Neural-network predictions for materials that may not exist.

crystal	symmetry	system	method	remark	result
Fe1 Li1 O9 P2 Zr1	P2<sub>1</sub>/m	-	ML-r2SCAN	-	mean electron mass 37 m_e
Mg2 Mn3 O2 Sb2	I4/mmm	(101) surface plane	ML-r2SCAN	-	work function 3.56 eV
Pcca BiGaO<sub>3</sub>(001) contacted by P-3m1 Ta<sub>2</sub>C(10-10)	-	-	ML-r2SCAN+rVV10 with HSE06 band edges	this method failed a lab check	electron barrier 0.68 eV
Be3 Li1 Na1 Se4	P-1	-	ML-r2SCAN	-	electronic permittivity by r2SCAN 4.87
Y3Pd on amorphous SiO2	-	-	ML-r2SCAN	a learned potential made the glass; this method failed a lab check	effective work function 3.21 eV
CaMoO<sub>4</sub>(001) covered by AgMg(110)	-	-	ML-r2SCAN+rVV10	this method failed a lab check	work of separation 0.76 J/m²
Ag3 F18 N1 P2	Fm-3m	-	ML-r2SCAN	-	hole mass 7.0 m_e
Al (aluminium)	-	dilute Ru dopant	ML-r2SCAN	-	heat of solution from its element -1.84 eV
amorphous Zr54Ti31La15 oxide	-	-	ML-r2SCAN+rVV10	a learned potential made the glass	density 5.21 g/cm³
BiScO<sub>3</sub>/SrHfO<sub>3</sub> heterojunction, strained to BaHf<sub>0.5</sub>Sn<sub>0.5</sub>O<sub>3</sub> (001)	-	-	an ML model of a dielectric-dependent hybrid with spin–orbit coupling	this method failed a lab check	hole barrier from the first layer into the second 1.07 eV
film of Zr<sub>2</sub>Ga on AlP(001)	-	-	ML-r2SCAN with HSE06 band edges	this method failed a lab check	electron barrier 0.44 eV
In<sub>0.6875</sub>Ga<sub>0.3125</sub>As<sub>0.5625</sub>Sb<sub>0.4375</sub>/InP heterojunction, strained to InP (001)	-	-	ML-HSE06 with spin–orbit coupling	this method failed a lab check	hole barrier from the first layer into the second 1.02 eV
glassy 25La<sub>2</sub>O<sub>3</sub>-38.6SiO<sub>2</sub>-17.9Al<sub>2</sub>O<sub>3</sub>-18.6HfO<sub>2</sub> (mol%)	-	-	ML-r2SCAN+rVV10	a learned potential made the glass	density 5.06 g/cm³
Zn(0001)/ML MoTe<sub>2</sub> junction	-	-	ML-r2SCAN+rVV10	-	unrelaxed work of separation 0.47 J/m²
Be4 O7 Sn2	P6<sub>3</sub>mc	neutral O vacancy (V<sub>O</sub>), in the oxygen-rich limit	ML-r2SCAN	-	defect formation energy 4.95 eV
GaAs covered by a-La<sub>0.7</sub>Ti<sub>0.3</sub>ON<sub>0.43</sub>	-	-	ML-r2SCAN with hybrid band edges	a learned potential made the glass; this method failed a lab check	electron barrier 1.38 eV